hexagonal Hf$_2$In$_3$BTeS$_2$O$_{11}$ (P6$_3$) was studied in ML-r²SCAN, where its maximum shear piezoelectric coefficient d equals 10 pC/N. trigonal cadmium nickel oxide CdNi$_3$O$_4$ (P3m1) was studied in ML-r²SCAN, where its maximum shear piezoelectric coefficient d equals 14 pC/N. monoclinic hafnium zirconium lead oxide HfZrPbO$_6$ (Cc) was studied in ML-r²SCAN+U and HSE06, where its maximum shear piezoelectric coefficient d equals 7 pC/N. Within ML-r²SCAN, orthorhombic CoGeS$_3$ (C222$_1$) is found to have a maximum shear piezoelectric coefficient d of 3.1 pC/N. orthorhombic NaZnPS$_4$ (Pna2$_1$) was studied in ML-r²SCAN, where its maximum shear piezoelectric coefficient d equals 16 pC/N. Sr14Si3As12 (R3) was studied in ML-r²SCAN+rVV10 and r²SCAN, where its maximum shear piezoelectric coefficient d equals 9 pC/N. Within ML-r²SCAN+rVV10 and r²SCAN, hexagonal BeMoSeS$_3$ (P$\bar{6}$m2) is found to have a maximum shear piezoelectric coefficient d of 1.6 pC/N. Within ML-r²SCAN, orthorhombic calcium dysprosium tantalum oxide CaDy$_2$Ta$_2$O$_9$ (Cmc2$_1$) is found to have a maximum shear piezoelectric coefficient d of 14 pC/N.